Estimates from a network trained on simulations:

With ML-r2SCAN+rVV10 with HSE06 band edges, we obtain for monolayer ZrS2 on Ta2Se (remark: this method failed a lab check) an n-type barrier height of 0.26 eV.
Calculations on ML GaTe supported on Fe(100) with ML-r2SCAN+rVV10 with HSE06 band edges (remark: this method failed a lab check) yield an n-type barrier height of 0.70 eV.
With ML-r2SCAN+rVV10 with HSE06 band edges, we obtain for ML BiOCl supported on Pd(110) (remark: this method failed a lab check) an n-type barrier height of 0.01 eV.
Calculations on ML ZrNCl supported on TaSe2 with ML-r2SCAN+rVV10 with HSE06 band edges (remark: this method failed a lab check) yield an n-type barrier height of 0.99 eV.
Calculations on ML WSSe (Se side down) supported on AuIn2(111) with ML-r2SCAN+rVV10 with HSE06 band edges (remark: this method failed a lab check) yield an n-type barrier height of 0.87 eV.
Calculations on ML MoSi2N4 supported on Ag(110) with ML-r2SCAN+rVV10 with HSE06 band edges (remark: this method failed a lab check) yield an n-type barrier height of 0.03 eV.
With ML-r2SCAN+rVV10 with HSE06 band edges, we obtain for ML SnS supported on CoSi2(111) (remark: this method failed a lab check) an n-type barrier height of 1.32 eV.
Calculations on ML antimonene supported on IrO2(110) with ML-r2SCAN+rVV10 with HSE06 band edges (remark: this method failed a lab check) yield an n-type barrier height of 0.81 eV.
With ML-r2SCAN+rVV10 with HSE06 band edges, we obtain for monolayer MoTe2 on ZrTe2 (remark: this method failed a lab check) an n-type barrier height of 1.17 eV.
With ML-r2SCAN+rVV10 with HSE06 band edges, we obtain for ML Bi2Se3 supported on Ta(111) (remark: this method failed a lab check) an n-type barrier height of -0.42 eV.
Calculations on ML BiOBr supported on TaN(110) with ML-r2SCAN+rVV10 with HSE06 band edges (remark: this method failed a lab check) yield an n-type barrier height of -0.52 eV.
Calculations on ML MoTe2 supported on Sb(0001) with ML-r2SCAN+rVV10 with HSE06 band edges (remark: this method failed a lab check) yield an n-type barrier height of 0.35 eV.
With ML-r2SCAN+rVV10 with HSE06 band edges, we obtain for ML α-In2Se3 (tetrahedral In down) supported on Nb(110) (remark: this method failed a lab check) an n-type barrier height of 0.49 eV.
With ML-r2SCAN+rVV10 with HSE06 band edges, we obtain for ML MoSi2N4 supported on ZrTe2 (remark: this method failed a lab check) an n-type barrier height of 1.37 eV.
With ML-r2SCAN+rVV10 with HSE06 band edges, we obtain for monolayer SnSe2 on PtTe (remark: this method failed a lab check) an n-type barrier height of 0.17 eV.
With ML-r2SCAN+rVV10 with HSE06 band edges, we obtain for ML GaSe supported on Os(0001) (remark: this method failed a lab check) an n-type barrier height of 0.87 eV.